formula  symmetry  functional  average speed of sound [km/s]
Cs3Ho2Br9  R-3c  ML-r²SCAN+rVV10  1.45
Hf6RhSn2  P-62m  ML-r2SCAN  2.54
La2Cu2SiIr2Se9  Pnma  ML-r2SCAN  2.50
SrCa2Pt2Si2  R-3m  ML-r2SCAN  2.22
Ca2Pd4CuSn3  P-4m2  ML-r2SCAN  1.49
LaMgNi6As4  R3m  ML-r2SCAN  2.62
La4Ru3Al16  P4/mmm  ML-r2SCAN  3.95
La2Si3Ni3Ge4  R3m  ML-r2SCAN  3.20
Ca2Ni3VSi4  P-4m2  ML-r2SCAN  3.98
LiFe(AsO4)(ONa)  P-1  ML-r²SCAN+U  3.90
Ca2MgNi2  Immm  ML-r2SCAN  3.01
Mg2SbZn3  R-3m  ML-r2SCAN  2.23
C15H17NO2S  P-1  ML-r²SCAN+rVV10  2.21
Ag3LaSe4  I-42m  ML-r2SCAN  1.51
Na3Zn2As4  Cmcm  ML-r²SCAN+rVV10  2.39
Ba2Zn2As3  C2/m  ML-r²SCAN+rVV10  2.63
TaPdAuGa  F-43m  ML-r2SCAN  1.33
Ca3Pd4Ge4  I-43m  ML-r2SCAN  2.40
TiTa3Mg8  P3m1  ML-r2SCAN  3.44
Ni3AuIn2  P4/mmm  ML-r2SCAN  2.06
Ta2Mo4Pd3Pt3  P4/mmm  ML-r2SCAN  3.14
Dy3CuGeS7  P63  ML-r2SCAN  2.71
KGaW2O8  C2/c  ML-r²SCAN+U  2.23
Sr4CdCu3NiAu  Pmm2  ML-r2SCAN  1.99
La3Pd2Sn2  Immm  ML-r2SCAN  1.90
BeCu6Ni9Se2S12  Pmmn  ML-r2SCAN  2.95
La2Pd2Sb  Immm  ML-r2SCAN  1.88
Mg14CuGa  P-6m2  ML-r2SCAN  3.56
Y3Mn2Fe4B2C3O4  P63/mcm  ML-r2SCAN  4.46
SrZnGa3  I-4m2  ML-r2SCAN  2.89
ZnIr5Al4  P4/mmm  ML-r2SCAN  3.46
ZnEu3Sn4O12  Im-3  ML-r²SCAN+U  3.51